{"compound": "K5CuAs2", "space_group": "P63/mmc", "system": "at 300 K", "method": "ML-r2SCAN+rVV10", "lattice thermal conductivity κ_l in the absence of isotopic disorder [W/m-K]": 0.84}
{"compound": "Ti5MoAl2", "space_group": "I4/mmm", "method": "ML-r²SCAN", "plasma frequency [eV]": 2.46}
{"compound": "W2MoTe6", "space_group": "Cm", "method": "ML-r2SCAN+rVV10", "CBM effective mass [m0]": 0.80}
{"compound": "Mo5Se8 (100) surface", "space_group": "C2/m", "method": "ML-r²SCAN", "γ_surf [J m⁻²]": 0.23}
{"compound": "ordered Ga1.5In0.5O3", "space_group": "P-1", "system": "Mg(Ga)", "method": "ML-HSE", "remark": "further charges may be stable", "trap level E_t − E_v (0/-1) [eV]": 0.83}
{"compound": "non-crystalline (Ta0.41Nb0.38P0.21)2O5", "method": "ML-r2SCAN with HSE06's shift", "remark": "a learned potential made the glass; this method failed a lab check", "estimated Tauc band gap [eV]": 4.34}
{"compound": "GaAs/MgSSe (50% Se), pseudomorphic on InP(001)", "method": "ML-HSE06 + spin-orbit coupling", "remark": "this method failed a lab check", "conduction band step from GaAs to MgS0.5Se0.5 [eV]": 0.82}
{"compound": "GeSe2", "space_group": "P21/c", "system": "vanadium replacing Ge", "method": "ML-DD-RSH-CAM", "remark": "further charges may be stable", "trap level E_t − E_v (0/-1) [eV]": 1.34}